Machine-learning estimates, not calculations

monoclinic HfO2 [P21/c], single Cu interstitial and Nb on the Hf sublattice on neighbouring sites by ML-estimated HSE06 -> binding energy with the Fermi level at the conduction band's bottom 0.2 eV
3C-SiC, first-neighbour pair formed by substitutional Zn on the Si site and a single N atom replacing C by ML-estimated HSE06 -> binding energy for E_F pinned at mid-gap 1.83 eV
wurtzite GaN, single Mg atom replacing Ga directly beside Sr occupying one Ga site by ML-predicted HSE06 -> stabilization energy of the pair in Mg_Ga(-1) + Sr_Ga(0) → Mg_Ga–Sr_Ga(-1) 0.29 eV